Estimates, from a fitted model

For each compound: ML-estimated electron effective mass [m₀]; ML-estimated volume per atom [Å³]; ML-estimated hardness [GPa]; ML-estimated Debye temperature [kelvin]; ML-estimated bandgap [eV]
HoP0.75As0.25O4 | 0.68 12.08 7.2 487 7.00
In1 Li9 P1 Sb3 | 0.376 19.47 3.03 327 1.21
I1 V1 (C2/m) | 1.66 25.9 1.52 167 1.90
lutetium bromide (C2/m) | 0.96 33.3 0.72 134 5.25
Be2 P2 Sr1 | 0.495 17.25 7.1 501 1.65